Q: What does ML-r2SCAN+rVV10 on a learned potential's paths give for Te_i diffusion in PaK2Te3 (C2/m) (path: the easiest)?
A: The migration energy is 0.48 eV.

Task: estimate the ML-r2SCAN on a learned potential's paths result for migration of the N vacancy in NbCe3N4 (Pm-3m) (path: the easiest).
Answer: migration energy 1.95 eV

Task: estimate the ML-HSE06 on a learned potential's paths result for As_i diffusion in B7AsO12 (P21/c) (ion charge: 2, path: the easiest).
Answer: migration energy 0.85 eV

Q: What does ML-r2SCAN on a learned potential's paths give for migration of the O vacancy in RuNd2LiO6 (P21/c) (ion charge: -2, path: the easiest)?
A: The migration energy is 0.85 eV.

Q: What does ML-r2SCAN+rVV10 on a learned potential's paths give for K_i diffusion in K2Se2 (P-62m) (ion charge: 1, path: the easiest)?
A: The migration energy is 0.20 eV.

Q: What does ML-r2SCAN on a learned potential's paths give for migration of the F vacancy in La4K5Si4O16F (I-4) (ion charge: -1, path: the easiest)?
A: The migration energy is 1.21 eV.

Q: What does ML-r2SCAN on a learned potential's paths give for migration of the Se vacancy in Cu6As2Se (P-3m1) (path: the easiest)?
A: The migration energy is 1.30 eV.

Task: estimate the ML-HSE06 on a learned potential's paths result for Co_i diffusion in BiSnCo2VTi (P-4m2) (ion charge: 3, path: the easiest).
Answer: migration energy 0.89 eV

Q: What does ML-r2SCAN+U on a learned potential's paths give for migration of the Pr vacancy in CrMnPr2P2O12 (P-31c) (ion charge: 3, path: the easiest)?
A: The migration energy is 3.22 eV.

Task: estimate the ML-r2SCAN+rVV10 on a learned potential's paths result for Se_i diffusion in ThPbTl2Se4 (P2/m) (path: the easiest).
Answer: migration energy 0.54 eV

Task: estimate the ML-r2SCAN on a learned potential's paths result for migration of the N vacancy in TaSc7N8 (Fm-3m) (path: the easiest).
Answer: migration energy 4.01 eV

Task: estimate the ML-r2SCAN on a learned potential's paths result for F_i diffusion in Be3LaC2N4F5 (P-1) (ion charge: -1, path: the easiest).
Answer: migration energy 0.56 eV

Q: What does ML-r2SCAN on a learned potential's paths give for migration of the O vacancy in Pt2La2O5 (P42/m) (ion charge: -2, path: the easiest)?
A: The migration energy is 1.20 eV.

Task: estimate the ML-r2SCAN on a learned potential's paths result for migration of the Yb vacancy in Ga2YbGe2 (I4/mmm) (path: the easiest).
Answer: migration energy 2.03 eV

Task: estimate the ML-r2SCAN on a learned potential's paths result for Al migration by the interstitial mechanism in Y5AlSe4 (P42mc) (path: the easiest).
Answer: migration energy 0.59 eV

Q: What does ML-HSE06 on a learned potential's paths give for O_i diffusion in AlYO3 (P21/c) (path: the easiest)?
A: The migration energy is 0.93 eV.